| Crystal | Space group | System | Theory | Remark | Result |
|---|---|---|---|---|---|
| InGaAs (In content 31.25%)–InGaP (In content 43.75%) heterointerface, (001) orientation, at the in-plane lattice constant of InP | - | - | ML-HSE06+SOC | this method failed a lab check | hole barrier from the first layer into the second 0.29 eV |
| orthorhombic Pd3Te2 (010)/hexagonal Si3N4 (11-20) interface | - | - | ML-r2SCAN+rVV10 with HSE06 band edges | this method failed a lab check | electron barrier 4.11 eV |
| InAs–In0.8125Ga0.1875As0.8125Sb0.1875 heterointerface, (110) orientation, at the in-plane lattice constant of InAs | - | - | ML-HSE06+SOC | this method failed a lab check | electron barrier from the first layer into the second 0.05 eV |
| ordered MnAl0.4Ga0.6Fe2 | R3m, rhombohedral | (11-20) face | ML-r²SCAN | - | surface energy 1.85 J/m² |